Rough figures, taken from calculations and perturbed at random

| Crystal | Space group | System | Functional | Remark | Result |
|---|---|---|---|---|---|
| monoclinic HfO2 | - | lutetium replacing a hafnium atom | approximate HSE06 | - | location of ε(+1/0) above the valence band edge 0.29 eV |
| silicon | - | interstitial La in the +3 charge state | approximate HSE06 | At the highest saddle the closed shell isn't the lowest electronic state; If the spin changes on the way, to 2 unpaired electrons, the barrier in r2SCAN could be as low as 0.94 eV; If the spin changes on the way, to 2 unpaired electrons, the barrier in HSE06 could be as low as 1.17 eV | migration barrier (in all three dimensions) 1.11 eV |
| 4H-SiC | P63mc | N substituting for C adjacent to P at a site normally held by Si | approximate HSE06 | - | +2/0 ionization level above the VBM 1.97 eV |
| 2H-WSe2 | - | first-neighbour pair formed by N at a site normally held by Se and N substituting for Se | approximate HSE06 | N_Se–N_Se(-1) has its parts in two layers | thermodynamic charge transition level (0/-1) from the valence band 0.54 eV |
| cubic BN | - | V_B vacancy beside an oxygen atom occupying a nitrogen site | approximate HSE06 | v_B(-3) may not be converged | binding energy (positive if they attract) (O_N(+1) + v_B(-3) → O_N–v_B(-2)) 4.23 eV |
| HfZrO4 | Pc | complex of an Al atom occupying a Zr site and C in place of one O atom, an ordered alloy | approximate HSE06 | the host may rearrange around Al_Zr–C_O(+5); Al_Zr–C_O(+5) may not be converged; the host may rearrange around Al_Zr(+1); the host may rearrange around C_O(+6); C_O(+6) may not be converged | complex binding energy with E_F at the host's own trapped hole's level 1.44 eV |
| hexagonal La2O3 | - | interstitial Ni atoms [0] | approximate HSE06 | - | activation energy for migration (within the (0 0 1) plane) 0.48 eV |
| zircon, ZrSiO4 | - | F on O's site next to Y on Zr's site | approximate HSE06 | - | binding energy of the neutral pair 6 eV |